| crystal | symmetry | case | theory | remark | result |
|---|---|---|---|---|---|
| orthorhombic Ge3SSe2 | Immm, no. 71 | at 300 kelvin | ML-r²SCAN+rVV10 | - | C_V 1.90 MJ/(m³ K) |
| Rb2TlGa3S10 | Cm | - | ML-r²SCAN+rVV10 shifted to the HSE06 gap | - | n_c(589 nm) 2.32 |
| orthorhombic intermetallic ScZnCd | Pnma, no. 62 | - | ML-r²SCAN | - | N(E_F) 0.572 per eV per atom |
| tetragonal intermetallic SrSmTl2 | P-4, no. 81 | - | ML-r²SCAN | - | R(650 nm) 59.1 % |
| orthorhombic intermetallic BiAu3Zn | Cmcm, no. 63 | - | ML-r²SCAN | - | colour parameter L* 86.1 |
| orthorhombic palladium germanide (Pd4Ge5) | Immm, no. 71 | - | ML-r²SCAN | - | lowest principal unscreened plasma frequency 3.92 eV |
| triclinic intermetallic Mg2Mn4Ga3Sn2 | P1, no. 1 | - | ML-r²SCAN | - | imaginary part of the dielectric constant at a wavelength of 633 nm 24.8 |
| orthorhombic barium lanthanum gallium oxide (BaLaGaO4) | P212121, no. 19 | - | ML-r²SCAN | - | valence-band Fröhlich constant 6.1 |
| rhombohedral Fe2SO6 | R3m, no. 160 | - | ML-r²SCAN | - | saturation magnetization 0.000 T |
| orthorhombic titanium platinum germanide (TiPtGe) | Fdd2, no. 43 | - | ML-r²SCAN | - | maximum plasma frequency 1.57 eV |
| triclinic CaLaScTiO6 | P1, no. 1 | - | ML-r²SCAN+U shifted to the HSE06 gap | - | n_∞ 2.10 |
| MgSc2SnO6 | R3 | - | ML-r²SCAN | - | IR intensity summed over all modes 8872 km/mol |
| orthorhombic intermetallic Sr5Rh6Zn | Immm, no. 71 | - | ML-r²SCAN | - | plasmonic quality factor −ε_1/ε_2 at 633 nm 0.29 |
| monoclinic Be2Zn2TeO3 | C2, no. 5 | - | ML-r²SCAN+rVV10 and r²SCAN | - | largest longitudinal component of the piezoelectric stress tensor in any direction 0.34 C/m2 |
| monoclinic sodium copper germanide (Na3CuGe3) | C2/m, no. 12 | - | ML-r²SCAN | - | ε″ (interband, 3 eV) 14.1 |
| Cr2PtSiO6 | P-3m1 | - | ML-r²SCAN shifted to the HSE06 gap | - | direct optical absorption coefficient α at λ = 589 nm 0.0 per μm |
| InAs1−xSbx (x = 0.375)/aluminum arsenide heterostructure, coherently strained to (001)-oriented GaAs | - | - | ML-HSE06 + spin-orbit coupling | - | estimated energy gap of AlAs 1.99 eV |
| tetragonal TiNbAlRe9B12 | I4/mmm, no. 139 | - | ML-r²SCAN | - | unscreened plasma energy of the conduction electrons 3.58 eV |
| monoclinic intermetallic Cd3InBi2 | C2/m, no. 12 | - | ML-r²SCAN+rVV10 | - | maximum plasma frequency 4.75 eV |
| orthorhombic intermetallic Sr2Pd3Zn5 | Cmmm, no. 65 | - | ML-r²SCAN | probably metallic, and in good metals electrons carry most of the heat | glass limit of κ_lat 0.562 W/(m·K) |
| hafnium(0001)/nickel diantimonide (101) junction | - | - | ML-r²SCAN+rVV10 | - | smallest cross-interface atomic separation 2.66 Å |
| Nb2Ru3Al2 | C2/m | - | ML-r²SCAN | - | N(E_F) 0.420 per eV per atom |
| monoclinic intermetallic Sr3Al2Bi4 | C2/c, no. 15 | - | ML-r²SCAN+rVV10 | - | atomization energy per atom with SOC 3.02 eV atom⁻¹ |
| AlCoSi | P-62m | - | ML-r²SCAN | - | compressional wave velocity 7.61 km s⁻¹ |